Approximate values from a learned model for real and hypothetical materials (not calculations):

Task: estimate the ML-r²SCAN+U result for MnLiSb3ClO6 [Cmc2_1].
Answer: separation of the two highest valence bands in the VBM spin channel 0.001 eV

Task: estimate the ML-DFT (r2SCAN) result for Y3La4AgSe8 [R-3m].
Answer: lowest plasma frequency ω_p 3.02 eV

Q: What does ML-r²SCAN+rVV10 give for C7H7Cl2NO2P [P-1]?
A: The estimated hydrostatic deformation potential of the lowest direct gap (dE/d ln V) is 0.76 eV.

Q: What does ML-DFT (r2SCAN) give for Ta3TiY4N8 [R-3m]?
A: The density of states at the Fermi level is 0.354 per eV per atom.

Q: What does ML-r²SCAN + spin-orbit coupling give for Ca2BaTe3 [Pmc2_1]?
A: The spin splitting of the conduction band is 0.0 meV.

Task: estimate the ML-DFT (r2SCAN) result for PdCu4Mn3Zr4Hf4 [F-43m].
Answer: Im ε_inter at ħω = 1.25 eV 29.9

Q: What does ML-DFT (r2SCAN) give for La5RuGa2 [P63cm]?
A: The lateral contraction ratio ν is 0.334.

Q: What does ML-r²SCAN and r²SCAN+rVV10 give for In4Ca2Ba2GeSe12 [P-42_1c]?
A: The Δn is 0.054.

Q: What does ML-DFT (r2SCAN) give for CuPtGe4 [I4/mcm]?
A: The R at λ = 633 nm is 65.4 %.

Task: estimate the ML-r²SCAN+rVV10 result for TaBa3As3O [Pnma] (at 300 K).
Answer: lattice contribution to the thermal conductivity 1.98 W/m-K

Q: What does ML-r²SCAN+rVV10 with HSE06 band edges give for interstitial Se in CaSe [Fm-3m] (in the growth that favours it most) (remark: further charges may be stable)?
A: The E_f(q = +2, E_F = E_VBM) is 1.97 eV.

Q: What does ML-r²SCAN+rVV10 and r²SCAN give for Zn7HgTe8 [F-43m]?
A: The max. e31,f (clamped film) is 0.0351 C/m2.